Formula, Method, Remark, Electron Schottky barrier [eV]
FeNi(001) [P4/mmm] contact on OsP2(101) [Pnnm], ML-r2SCAN+rVV10 with HSE06 band edges, this method failed a lab check, 0.6
ZrAl3(001) [I4/mmm] contact on LaLuO3(111) [Pnma], ML-r2SCAN+rVV10 with HSE06 band edges, this method failed a lab check, 2.6
Pm-3m MgPd(111) on P-3m1 CaCd2P2(0001), ML-r2SCAN+rVV10 with HSE06 band edges, this method failed a lab check, 0.9
Pm-3m ScAl3(111) on F-43m InAs(110), ML-r2SCAN+rVV10 with HSE06 band edges, this method failed a lab check, -0.5